# Learned estimates of DFT results for known or invented materials

compound & symmetry & case & theory & remark & result \\
\hline
amorphous SiO$_2$–Al$_2$O$_3$–Ta$_2$O$_5$–B$_2$O$_3$ (50.7 mol% SiO$_2$, 20.9 mol% Al$_2$O$_3$, 18.7 mol% Ta$_2$O$_5$, 9.7 mol% B$_2$O$_3$) & - & - & ML-r²SCAN & a learned potential made the glass & low-frequency dielectric constant 6.86 \\
bilayer of La$_2$I$_5$ & - & - & ML-r2SCAN+rVV10 & this method failed a lab check & interfacial work of separation 0.222 J/m² \\
Nd$_4$Gd$_4$Bi$_2$Pb$_4$O$_{23}$ & P-1 & - & ML-r2SCAN+rVV10 & 4f levels left out & estimated E$_{gap}$ 1.55 eV \\
Ba$_2$Ca$_3$Br$_{10}$ & C2/m & v$_{\mathrm{Br}}$ center & ML-DD-RSH-CAM & further charges may be stable & E(0/+) - E$_{VBM}$ 5.33 eV \\
KLiUS$_3$ & Cmcm & (010) surface & an ML model of the study of adsorption in HSE06 (starting from r2SCAN's structures) & - & adsorption energy E$_{ads}$ of O at the HSE06 level 1.52 eV \\
junction between In$_x$Ga$_{1-x}$P (x = 0.625) and InP, (110) orientation, at the in-plane lattice constant of AlSb & - & - & ML-HSE06+SOC & this method failed a lab check & valence band discontinuity ΔE$_v$ (positive if higher in In$_{0.625}$Ga$_{0.375}$P) 0.15 eV \\
LaAgGa2Te4 & I-4 & - & ML-r²SCAN & - & r2SCAN high-frequency relative permittivity 11.3 \\
Ba3SnPt6Rh2 & P-3m1 & - & ML-r²SCAN & - & bare plasma frequency ω$_{pl}$ 2.51 eV \\
CuP3O9 & Cc & (100) surface & ML-r²SCAN & - & ionization potential (IP) 8.46 eV \\
Rh in hcp Co at 450 K & - & - & ML-r²SCAN & - & free energy of grain boundary segregation -0.19 eV \\
BiInSeS2 & Pnma & - & ML-r²SCAN & - & formation energy from the elements -0.58 eV/atom \\
LaZr$_2$Ag & P4mm & - & ML-r²SCAN & - & modulus of rigidity 29.0 GPa \\
C16Si12FAtO2S & P-1 & - & ML-r2SCAN+rVV10 & - & formation energy from the elements -0.48 eV/atom \\
MgSn$_2$Bi$_2$O$_8$ & P-1 & (100) surface & ML-r2SCAN+rVV10 & - & ionization potential (IP) 5.58 eV \\
MgZnTeSe & R3m & Pm$_{\mathrm{Zn}}$ center, defect formation energy minimized over growth conditions & ML-r2SCAN+rVV10 with HSE06 band edges & further charges may be stable & defect formation energy at mid-gap 1.63 eV \\
Sr2ZnCd3Pb6F24 & C2/c & - & ML-GW (G₀W₀@r2SCAN) & - & estimated E$_{gap}$ 6.91 eV \\